Surrogate-model predictions for known or invented materials:

a-Fe57Mo20Co15B8 | ML-r2SCAN (remark: a learned potential made the glass) | energy of formation: 0.18 eV atom⁻¹
Hf2ZrO6 in P42/mnm | ML-r²SCAN+rVV10 | elastic shear modulus: 105 GPa
non-crystalline Ti0.43Si0.37Ta0.2O1.375N0.483 | an ML model of a learned potential | mass density: 4.43 g/cm³
Ag3PdCl8 in R-3m | ML-r²SCAN+rVV10 | bulk elastic modulus: 26.8 GPa
Ge2N3Rb in Cmc21, (100)-oriented surface | ML-r²SCAN+rVV10 | ionisation energy: 3.65 eV
gallium oxide in R-3c, Ga vacancy (V_Ga) diffusion, ion charge: 3, path: the easiest | ML-r²SCAN on a learned potential's paths | E_mig: 1.66 eV
Pt3Ag3Ga8 in Immm, neutral Ag vacancy, Ag-rich | ML-r2SCAN | defect formation energy: 0.31 eV
aluminum phosphide in F-43m, (311)-oriented surface | ML-r2SCAN | surface energy per unit area: 1.37 J m⁻²
Ba8NaY2Ir5O24 in P42/nnm, (100) surface | ML-r2SCAN | E_vac − EF: 3.65 eV
Sr5PtIn2 in Pbam | ML-r2SCAN | estimated band gap: 0.00 eV
Td-MoTe2/1L-WSe2 | ML-r²SCAN+rVV10 | unrelaxed work of separation W_sep: 0.27 J m⁻²
tetragonal NdOBr(001) deposited on rhombohedral RbTbSe2(10-14) | ML-r²SCAN+rVV10 (remark: this method failed a lab check) | W_sep: 0.31 J m⁻²
RbScO2 in I-42d, (101)-oriented surface | ML-r2SCAN | surface energy per unit area: 0.96 J m⁻²
Ba2RaSbC6N5 in C2/c | ML-r²SCAN and r²SCAN+rVV10 | high-frequency dielectric constant: 3.42
Fe2TeO6 in P42/mnm | ML-HSE06 | high-frequency dielectric constant: 4.97
V(110) in contact with CaWO4(112) (scheelite type) | ML-r²SCAN+rVV10 with HSE06 band edges | Ec − EF at the interface: 1.07 eV